Machine-learning estimates, not calculations

| Formula | Space group | System | Method | Result |
|---|---|---|---|---|
| HfZrO4 | Pc | 1NN complex of Li on the Hf sublattice with one Sr atom in place of a host Zr atom, an ordered alloy | ML-predicted HSE06 | Fermi-level-dependent binding energy at the host's own trapped hole's level 1.22 eV |
| 4H-SiC | - | Zn replacing a C atom beside F on the C site | surrogate HSE06 | binding energy (positive if they attract) (F_C(+1) + Zn_C(-1) → F_C–Zn_C(0)) 2.3 eV |